Estimated by a model fitted to DFT

1. P-3m1 CaZn2As2(10-11) on P-3m1 SrMg2Sb2(0001): surrogate r2SCAN+rVV10 work of separation 0.8 J/m²
2. orthorhombic YSi(001)/hexagonal Hf5Al3N(10-10) interface: surrogate r2SCAN+rVV10 work of separation 2.17 J/m²
3. R-3m NaHoS2(0001) on Fm-3m ThO2(110): surrogate r2SCAN+rVV10 work of separation 0.8 J/m²
4. CsCl-type TbZn(110)/α-Ti2Se(100) interface: surrogate r2SCAN+rVV10 work of separation 2.69 J/m²
5. α-MoGe2(001)/rutile CoF2(100) interface: surrogate r2SCAN+rVV10 (remark: this method failed a lab check: work of separation) work of separation 0.99 J/m²
6. cubic Nb3Pt(110)/trigonal SrSb2O6(10-11) interface: surrogate r2SCAN+rVV10 (remark: this method failed a lab check: work of separation) work of separation 3.78 J/m²
7. C15 ZrW2(110)/orthorhombic Pd3B(001) interface: surrogate r2SCAN+rVV10 work of separation 4.7 J/m²
8. rhombohedral Pd20Te7(11-20)/cubic Ca(111) interface: surrogate r2SCAN+rVV10 work of separation 2.58 J/m²